However they are worded, all statements below give machine-learned estimates of the named method's results, not calculations or measurements. Some random noise has been added.

Turning to an interstitial Mn atom and Pd at a site normally held by Hf side by side in monoclinic HfO2 (remark: all defects neutral), the ML-HSE06 defect-pair binding energy amounts to 6.1 eV.
The entry for a complex of the Au_i defect and an extra Au atom between lattice sites at nearest-neighbour separation in rutile TiO2 records the ML-HSE06 pair binding energy (neutral charge states, negative if unbound) as -0.1 eV.
The ML-HSE06 defect binding energy (pair and separate parts all uncharged, positive means bound) for Sb substituting for Mg adjacent to the O monovacancy in rock-salt MgO is 2.49 eV.
In the ML-HSE06 description of fluorite CeO2 with a vacancy on the O sublattice sitting right next to substitutional Li on the Ce site, the pair dissociation energy (energy needed to split the neutral pair into isolated neutral defects) is 4.2 eV.
Density functional theory with ML-HSE06 puts the neutral-state binding energy for an interstitial W atom and Sn substituting for B in adjacent positions in the BAs (F-43m) lattice at about -0.4 eV.
For the nearest-neighbour pair of Bi occupying one Hf site and an empty O lattice site in HfO2 (Pca21), ML-HSE06 gives the binding energy (drop in energy from two distant neutral defects to one neutral pair) as 2.38 eV.
We consider a pair of adjacent defects in monolayer WS2 comprising substitutional As on the S site and the Zr adatom, for which the ML-HSE06 neutral-state binding energy is 2.8 eV.
Method: ML-HSE06; property: pair binding energy (energy of the isolated neutral defects minus that of the neutral pair); structure: the nearest-neighbour configuration of substitutional Si on the La site and a single B interstitial in La2O3 (P-3m1); value: 2.28 eV.
Evaluating the defect-pair binding energy for F at a site normally held by O next to P at a site normally held by O in monoclinic HfO2 (remark: all defects neutral) with ML-HSE06 gives 2.94 eV.
Question: For MoS2 (P63/mmc) with substitutional Si on the S site sitting right next to one Se atom in place of a host S atom, what is the neutral-pair binding energy (positive when the pair is more stable than its separate neutral parts) in ML-HSE06? Answer: 0.39 eV.
The ML-HSE06 functional places the defect-defect binding energy for the H adatom and one Se atom in place of a host Mo atom side by side in monolayer MoTe2 (remark: all defects neutral) at 0.90 eV.
The value we adopt for the ML-HSE06 binding energy (drop in energy from two distant neutral defects to one neutral pair) of the Zr interstitial and a single Al atom replacing La on neighbouring sites in hexagonal La2O3 is 1.7 eV.
The ML-HSE06 functional places the neutral-pair binding energy for an empty Al lattice site immediately neighbouring P at a site normally held by As in AlAs (F-43m) at 0.3 eV.
The pair binding energy obtained with ML-HSE06 for the nearest-neighbour configuration of a single vanadium interstitial and a single Te atom replacing As in zinc-blende BAs (remark: all defects neutral) is 0.5 eV.
When a pair of adjacent defects in bulk 2H-WS2 comprising a single As atom replacing W and Au substituting for W is treated with ML-HSE06, the neutral-state binding energy is 0.7 eV.
In this work, the association energy (energy released on pairing, with all species neutral) for interstitial Pt and the Br_S substitutional defect in adjacent positions in the bulk 2H-MoS2 lattice at the ML-HSE06 level is about 0.70 eV.
For zinc-blende CdTe with Fe on the Cd sublattice sitting right next to Cr at an interstitial site, the ML-HSE06 association energy (energy released on pairing, with all species neutral) is 2.9 eV.
